Crystal  Symmetry  System  Theory  Remark  Result
NbS3  P21/c  P on S's site  ML-r²SCAN+rVV10 with HSE06 band edges  further charges may be stable  transition level above valence band (0/-1) 0.9 eV
CuAu(101) bonded to lanthanum oxyorthosilicate (100)  -  -  ML-r²SCAN+rVV10 with HSE06 band edges  -  electron barrier 3.2 eV
Zn$_x$Cd$_{1-x}$Se (x = 0.6875)/Hg$_{0.375}$Zn$_{0.625}$S$_{0.6875}$Se$_{0.3125}$, coherently strained to (001)-oriented Zn$_{0.6875}$Cd$_{0.3125}$Se  -  -  ML-HSE06+SOC  this method failed a lab check  hole barrier from the first layer into the second 0.0 eV
aluminum arsenide (110) covered by Mo$_8$P$_5$  -  -  ML-r²SCAN with HSE06 band edges  this method failed a lab check  electron barrier 0.8 eV
tetragonal Pd$_{10}$CoAlSr$_3$  I4mm, no. 107  -  ML-r²SCAN  -  estimated band gap 0.0 eV
amorphous Si$_{46}$Ga$_{12}$S$_{42}$  -  -  an ML model of a learned potential  -  density 2.7 g/cm³
Cs2SnAs2S6  P-3m1  -  ML-r²SCAN  -  static dielectric constant 11
crystalline LuCo in contact with a-Al$_2$O$_3$  -  -  ML-r²SCAN  a learned potential made the glass  unrelaxed work of separation 3.6 J/m²
tetragonal ZnMgS$_2$  P-4m2, no. 115  V$_\text{S}^{×}$ center, S-rich  ML-r²SCAN+rVV10  -  formation energy 4.4 eV
trigonal Au$_{12}$Pd$_6$Sr$_2$Ba  P3, no. 143  -  ML-r²SCAN  -  formation energy -0.4 eV per atom
hexagonal indium(III) phosphide (InP)  P6$_3$mc, no. 186  Si$_\text{P}$ center, in the growth that favours it most  ML-r²SCAN+rVV10 with HSE06 band edges  further charges may be stable  formation energy with Fermi level in mid gap 0.9 eV
La3Sc2AlO9  P-3c1  -  ML-r²SCAN  -  mean lattice thermal conductivity with one isotope of each element at 300 K by the Boltzmann equation in r2SCAN 3.0 W/(m K)
hexagonal Dy₃CuGeSe₇  P6₃  Mg atom occupying a Cu lattice site (MgCu)  ML-r²SCAN with HSE06 band edges  further charges may be stable; 4f levels left out  transition level above valence band (+1/0) 2.0 eV
rhodium ditelluride/single-layer palladium disulfide  -  -  ML-r²SCAN+rVV10 with HSE06 band edges  this method failed a lab check  electron barrier 1.0 eV
Gd3AlCrS7  P1  (01-1) surface  ML-r²SCAN  -  surface energy 0.7 J/m²
zinc oxide (000-1) covered by titanium diantimonide  -  -  ML-r²SCAN with HSE06 band edges  this method failed a lab check  electron barrier 0.2 eV
RbTbSe$_2$(10-11) [R-3m] covered by silicon disulfide (110) [Ibam]  -  -  ML-r²SCAN+rVV10 with HSE06 band edges  4f levels left out  valence offset (film less substrate) -2.0 eV
orthorhombic Fe$_2$Co$_{15}$Si  Cmcm, no. 63  (101) slab  ML-RPBE  -  adsorption energy of COOH by RPBE -0.8 eV
amorphous Ti$_{23}$S$_{48}$Te$_{29}$  -  -  ML-r²SCAN+rVV10  a learned potential made the glass  formation energy -0.7 eV/atom
Ba2LaNi6B6  P4mm  -  ML-PBEsol  -  estimated band gap 0.0 eV
Ag2TaSe4  P-42m  -  ML-r²SCAN+rVV10  -  shear modulus 7 GPa
trigonal Hg$_2$CaCs$_3$F$_9$  P-3m1, no. 164  -  ML-r²SCAN  -  estimated band gap 2.8 eV
monoclinic LaYZnAg₂  Pm  -  ML-r²SCAN  -  estimated band gap 0.0 eV
monoclinic HfAgCsTe$_3$  P2$_1$/m, no. 11  V$_\text{Ag}^{×}$ center, Ag-rich  ML-r²SCAN+rVV10  -  formation energy 0.4 eV
indium phosphide (001) covered by ZrMo$_2$  -  -  ML-r²SCAN  -  interface energy -0.5 J/m²
CuGaSi2  C2/m  (001) surface  ML-r²SCAN  -  work function 4.5 eV
trigonal SnCr$_2$Mn$_3$Te$_9$  P-3m1, no. 164  -  ML-r²SCAN+rVV10  -  bulk modulus 46 GPa
zinc telluride (110) covered by erbium monosilicide  -  -  ML-r²SCAN  -  interface energy -0.1 J/m²
MgS$_{1-x}$Se$_x$ (x = 0.125)/magnesium sulfide, coherently strained to (001)-oriented InP  -  -  ML-HSE06+SOC  this method failed a lab check  electron barrier from the first layer into the second 0.0 eV
monolayer GaTe on TiN(100)  -  -  ML-r²SCAN+rVV10 with HSE06 band edges  this method failed a lab check  electron barrier 0.2 eV
Rb2Se2  P-62m  P on Se's site  ML-HSE06  further charges may be stable  transition level above valence band (0/-1) 1.6 eV
Cu$_3$Au(110) [Pm-3m]/cesium hydride (100) [Fm-3m] interface  -  -  ML-r²SCAN+rVV10  this method failed a lab check  work of separation 1.1 J/m²